Estimates for ideal, clean interfaces

Ta(111) on top of CaS(100); ML-estimated r²SCAN+rVV10 (remark: this method failed a lab check: work of separation); work of separation 1.63 J/m²
P63/mmc AuSn(10-10) on P2/c ZnWO4(110); ML-estimated r²SCAN+rVV10 (remark: this method failed a lab check: work of separation); work of separation 0.75 J/m²
R-3m NaHF2(11-20) on Pnma GeSe(100); ML-estimated r²SCAN+rVV10; work of separation 0.27 J/m²
MgO(100) on top of CuRhO2(10-11); ML-estimated r²SCAN+rVV10; work of separation 1.06 J/m²
Ni3Se2(10-11) on top of BaSnO3(100); ML-estimated r²SCAN+rVV10 (remark: this method failed a lab check: work of separation); work of separation 1.11 J/m²
Pm-3m VRh3(110) on R-3 La4Ti3O12(10-14); ML-estimated r²SCAN+rVV10 (remark: this method failed a lab check: work of separation); work of separation 1.84 J/m²
Ni(111) on top of TaB(001); ML-estimated r²SCAN+rVV10; work of separation 4.54 J/m²
Ca2Nb2O7(110) on top of ZrCoBi(110); ML-estimated r²SCAN+rVV10; work of separation 1.15 J/m²
TbMg(100) on top of Dy(10-10); ML-estimated r²SCAN+rVV10; work of separation 2.12 J/m²
tetragonal MoO2(100) on top of Y3GaO6(110); ML-estimated r²SCAN+rVV10 (remark: this method failed a lab check: work of separation); work of separation 0.99 J/m²
tungsten carbide-type MoC(10−10) with a K(110) overlayer; ML-estimated r²SCAN+rVV10 (remark: this method has passed no lab check, and failed one on pairs that react); work of separation 1.26 J/m²
RhTe(10-11) on top of NdCd(100); ML-estimated r²SCAN+rVV10; work of separation 3.4 J/m²